A fitted model's guesses for materials that may not exist.

[ML-r²SCAN] Sr3Pt2Al9 (Immm): longitudinal sound speed = 5.05 km/s